Surrogate-model predictions

Crystal, Space group, Case, Functional, Remark, Result
rutile germania, -, W-Mg pair (W_Ge–Mg_Ge), ML-predicted HSE, -, binding energy (positive if bound) for Fermi energy at the conduction band edge 0.73 eV
bixbyite indium(III) oxide, Ia-3, Si-Hf pair (Si_O–Hf_In), ML-HSE, -, binding energy (positive if bound) for Fermi level at the host's own trapped hole's level -1.85 eV
monoclinic ZrO₂ (zirconium dioxide), P2₁/c, "vacancy-mediated Ca diffusion on the Zr sublattice, monoclinic, -6 charge state", ML-estimated r²SCAN, -, migration barrier 2.45 eV
InGaZnO4, P2/m, "Cd on In's site next to Si on O's site, an ordered alloy", ML-predicted HSE, shallow levels aren't counted, ε(+/0) − E_v 2.46 eV
antiferrodistortive STO, -, Ta-N pair (Ta_Ti–N_O), ML-predicted HSE, shallow levels aren't counted, ε(3+/0) − E_v 1.53 eV
wurtzite aluminum nitride, -, vanadium interstitial paired with a Zr-for-Al substitution, estimated HSE, shallow levels aren't counted, acceptor ionization energy (0/-) 5.03 eV
zinc blende silicon carbide, -, Li-H pair (Liᵢ–Hᵢ), ML-predicted HSE, -, binding energy (positive if bound) for Hᵢ• + Liᵢ• -> (Hᵢ–Liᵢ)•• -0.11 eV
zinc-blende ZnS, F-43m, Be on Zn's site next to N on S's site, estimated HSE, -, binding energy (positive if bound) for Be_Zn× + N_S′ -> (Be_Zn–N_S)′ 0.05 eV
diamond (carbon), -, K-C pair (Kᵢ–Cᵢ), estimated HSE, shallow levels aren't counted, ε(+/0) − E_v 2.46 eV
diamond-cubic germanium, -, Fe-C pair (Feᵢ–C_Ge), ML-estimated HSE, shallow levels aren't counted, donor ionization energy (+/0) 0.28 eV
wurtzite GaN, P63mc, Sc on Ga's site next to interstitial Fe, surrogate HSE, -, binding energy (positive if bound) for Sc_Ga× + Feᵢ× -> (Sc_Ga–Feᵢ)× 0.34 eV
zinc blende cadmium telluride, -, C-Al pair (C_Cd–Al_Cd), estimated HSE, -, binding energy (positive if bound) for neutral defects 0.27 eV
zinc blende indium phosphide, F-43m, F-Al pair (F_P–Al_In), ML-estimated HSE, -, binding energy (positive if bound) for Al_In× + F_P× -> (Al_In–F_P)× 0.36 eV
β-Ga2O3, C2/m, In on Ga's site next to W on Ga's site, ML-predicted HSE, -, binding energy (positive if bound) for In_Ga× + W_Ga•• -> (In_Ga–W_Ga)•• -0.03 eV
hexagonal Ti (titanium), P6₃/mmc, "vacancy-mediated Mn diffusion on the Ti sublattice, hcp", ML-estimated r²SCAN, -, migration barrier 0.71 eV
2H-molybdenum disulphide, P6₃/mmc, Fe-O pair (Feᵢ–O_S), ML-predicted HSE, -, binding energy (positive if bound) for Fermi energy at mid-gap 0.13 eV